Surrogate-model predictions

[ML-estimated r2SCAN+rVV10] copper diselenide (010) [Pnnm] with a CaTi₂O₄(001) [Cmcm] overlayer: work of separation = 1.5 J/m²
[ML-estimated r2SCAN+rVV10] dizirconium silicide (101) [I4/mcm] with a MgCu₂(111) [Fd-3m] overlayer: work of separation = 3.2 J/m²
[ML-estimated r2SCAN+rVV10] P63/mmc Ti2InN(0001) on Fm-3m CaF2(110) (remark: this method failed a lab check: work of separation): work of separation = 0.8 J/m²
[ML-estimated r2SCAN+rVV10] hafnium monosilicide (001) [Pnma] with a nickel disilicide (110) [Fm-3m] overlayer: work of separation = 2.2 J/m²